Values estimated by a neural network (not simulated directly).

ML-r²SCAN gives ScGaSi (P63/mmc, No. 194) a real part of the dielectric constant at a wavelength of 633 nm of -3.2. ML-r²SCAN predicts that MgTiB4 (P6/mmm) has a real part of the dielectric constant at a wavelength of 633 nm of 3.7. ML-r2SCAN+rVV10 gives Cu3Sn4I (P-3m1) a real part of the dielectric constant at a wavelength of 633 nm of -12.8. ML-r²SCAN predicts that Y2FSc6 (Amm2, No. 38) has a real part of the dielectric constant at a wavelength of 633 nm of -0.2.